NH4FeCl3 (space group P1)
functional: ML-r2SCAN+U shifted to the HSE06 gap
real refractive index (589 nm): 1.8

Li1 O7 V3 (space group Pnma, orthorhombic)
functional: ML-r2SCAN+U
maximum local moment m_max: 0.7 μB

As1 Au1 Rh1 Si1 V2 (space group P4mm, tetragonal)
functional: ML-DFT-r2SCAN
abs((N_↑ − N_↓)/(N_↑ + N_↓)) at EF: 0 %

B3 Ca1 H9 O10 (space group R3c, rhombohedral)
functional: ML-r2SCAN + spin-orbit coupling
energy separation of the spin-split valence bands: 0.0 meV

C16H13NO3S (space group P-1)
functional: ML-r2SCAN+rVV10 shifted to the HSE06 gap
E_onset (direct absorption, α = 10/μm): 4.0 eV

Br1 F5 Hf1 Na2 (space group I4mm, tetragonal)
functional: ML-r2SCAN+rVV10
vibrational contribution to the free energy at 600 K: -133 meV per atom

Fe1 Na1 Si1 (space group P4/nmm, tetragonal)
functional: ML-DFT-r2SCAN
net magnetization: 0.00 μB per atom

Co7 La3 Pt2 (space group R-3m, rhombohedral)
functional: ML-DFT-r2SCAN
net magnetization: 0.00 μB per atom

Ce1 O4 Ta1 (space group C2/c, monoclinic)
functional: ML-r2SCAN+U
average phonon frequency ⟨ω⟩: 340 cm-1

Hf2 Y1 Zn2 (space group P4/mbm, tetragonal)
functional: ML-DFT-r2SCAN
D(EF): 0.8 per eV per atom

TiV3Ge2N9 (space group P21/m)
functional: ML-r2SCAN+U and HSE06
highest polar longitudinal optical phonon frequency: 973 cm-1

K2 O8 S2 Sn1 (space group R-3m, rhombohedral)
functional: ML-DFT-r2SCAN
vibrational contribution to the free energy at 600 K: -56 meV per atom

Au2 Ca3 Pd4 (space group C2/m, monoclinic)
functional: ML-DFT-r2SCAN
real permittivity ε′ at 633 nm: -3

Ag14 La3 O45 Ru8 Te3 (space group Cmmm, orthorhombic)
functional: ML-DFT-r2SCAN
C33: 241 GPa

O12 Pb3 Sr4 Y1 (space group P-1, triclinic)
functional: ML-r2SCAN+U
band gap pressure coefficient: 26 meV/GPa

F2 Ni3 O4 Si1 (space group Pnma, orthorhombic), at 300 K
functional: ML-DFT-r2SCAN
percentage contribution of four-phonon processes to the scattering of heat-carrying phonons: 4.5